a-Hf0.7Sr0.3O1.7/GaN gate stack by ML-r2SCAN with hybrid band edges (remark: a learned potential made the glass; this method failed a lab check) -> electron barrier 2.0 eV
a-Ho2O3/single-layer MoSe2 gate stack by ML-r2SCAN with hybrid band edges (remark: a learned potential made the glass; this method failed a lab check; 4f levels left out) -> electron barrier 2.8 eV
a-Ga0.6Ta0.4O1.9/4H-SiC gate stack by ML-r2SCAN with hybrid band edges (remark: a learned potential made the glass; this method failed a lab check) -> electron barrier 0.3 eV
a-Zn0.6Ho0.4O1.2/4H-SiC gate stack by ML-r2SCAN with hybrid band edges (remark: a learned potential made the glass; this method failed a lab check; 4f levels left out) -> electron barrier -1.1 eV
a-Ta0.7Si0.3Se2.35/4H-SiC gate stack by ML-r2SCAN with hybrid band edges (remark: a learned potential made the glass; this method failed a lab check) -> electron barrier 0.6 eV
a-Tb0.9Ho0.1O1.29N0.14/GaN gate stack by ML-r2SCAN with hybrid band edges (remark: a learned potential made the glass; this method failed a lab check; 4f levels left out) -> electron barrier 1.2 eV
amorphous Y0.6La0.4O1.5 on Si by ML-r2SCAN with hybrid band edges (remark: a learned potential made the glass; this method failed a lab check) -> electron barrier 1.7 eV
a-Al0.6Si0.4Te1.7/Ge gate stack by ML-r2SCAN with hybrid band edges (remark: a learned potential made the glass; this method failed a lab check) -> electron barrier 1.7 eV